HfTmN2 [P63/mmc, hexagonal]
functional: ML-DFT (PBEsol)
ρ(300 K): 20 μΩ·cm

Be2ScC2 [P-3m1, trigonal]
functional: ML-PBEsol with spin–orbit coupling
ρ(300 K): 11 μΩ·cm

FeMnSi [P-62m, hexagonal]
functional: ML-DFT (PBEsol)
ρ(300 K): 52 μΩ·cm

Al3Ir2Ba [P6/mmm, hexagonal]
functional: ML-DFT (r2SCAN)
ρ(300 K): 34 μΩ·cm

LaSr [Pm-3m, cubic]
functional: ML-DFT (PBEsol)
ρ(300 K): 73 μΩ·cm

Al3OsTh [Pm-3m, cubic]
functional: ML-DFT (r2SCAN)
ρ(300 K): 39 μΩ·cm

Ir5In10La3Ca2 [Cmcm, orthorhombic]
functional: ML-DFT (r2SCAN)
ρ(300 K): 81 μΩ·cm

Sc3AuC [Pm-3m]
functional: ML-PBEsol with spin–orbit coupling
ρ(300 K): 69 μΩ·cm